Rough figures, taken from calculations and perturbed at random.

Estimated upper-bound estimate of the (0 1 0) in-plane migration energy barrier for boron diffusing interstitially in HfO2 (Pca2_1, polar orthorhombic, q=-1) (approximate DFT (r2SCAN)): about 1.6 eV.
For the Em (3D, upper bound) for sulfur diffusing interstitially in HfO2 (P2_1/c, monoclinic, q=-2) (remark: r2SCAN's barrier changed by +0.62 eV from the smaller supercell to the larger, so it may not be converged in the cell's size; The r2SCAN search in 240 sites also met a path whose top is at only about 1.2 eV), the approximate DFT (r2SCAN) value is about 3.93 eV.
Approximate DFT (r2SCAN) Em (3D, upper bound) for Zn migration by the vacancy mechanism in AlN (P63mc, wurtzite, on Al's site, paired with a vacancy of Al, charge -4) (remark: The guest and the vacancy have formal charges of one sign, so they may repel, and be kept together only by the definition): 2.50 eV.
[approximate DFT (r2SCAN)] The Em (3D, upper bound) for silver diffusing interstitially in HfO2 (Pca2_1, polar orthorhombic, q=0, unpaired electrons: 1) is about 1.84 eV.
In this work, the Em (3D, upper bound) for hydrogen diffusing interstitially in HfO2 (Pca2_1, polar orthorhombic, q=-1) at the approximate DFT (r2SCAN) level is about 1.62 eV.
Density functional theory with approximate DFT (r2SCAN) puts the Em (3D, upper bound) for vanadium diffusing interstitially in SnO2 (P4_2/mnm, rutile, q=+3, unpaired electrons: 2) at 1.6 eV.
For diffusion of the W_Ti-V_Ti complex in Ti (P6_3/mmc, hcp), the Em (3D, upper bound) expected from approximate DFT (r2SCAN) is about 0.70 eV.
Note on vacancy-mediated vanadium diffusion on the titanium sublattice in TiSi2 (Fddd, C54): Em (3D, upper bound) with approximate DFT (r2SCAN) is 4.2 eV.
Using approximate DFT (r2SCAN), we find that the Em (3D, upper bound) for diffusion of the Be_Al-V_Al complex in AlN (P6_3mc, wurtzite, q=-4) (remark: The guest and the vacancy have formal charges of one sign, so they may repel, and be kept together only by the definition) is 2.44 eV.
Based on approximate DFT (r2SCAN), the upper-bound estimate of the (0 0 1) in-plane migration energy barrier for hydrogen diffusing interstitially in Al2O3 (C2/m, θ-phase, q=-1) is estimated at 1.4 eV.
The Em (3D, upper bound) obtained with approximate DFT (r2SCAN) for diffusion of the S_N-V_N complex in TaN (P-6m2, WC-type) is 8.43 eV.
